Machine-learning estimates, not calculations

* cubic YSb(100)/cubic BaS(100) stack: ML-predicted r²SCAN+rVV10 (remark: this method failed a lab check: work of separation) work of separation (WoS) 1.04 J/m^2
* cubic CsAu(110)/cubic MgSc2S4(110) stack: ML-predicted r²SCAN+rVV10 work of separation (WoS) 0.85 J/m^2
* orthorhombic W2C(010)/orthorhombic TcP3(100) stack: ML-predicted r²SCAN+rVV10 (remark: this method failed a lab check: work of separation) work of separation (WoS) 3.71 J/m^2
* Pm-3m HoTl(110) on I41/amd BaCu2O2(101): ML-predicted r²SCAN+rVV10 (remark: this method failed a lab check: work of separation) work of separation (WoS) 2.03 J/m^2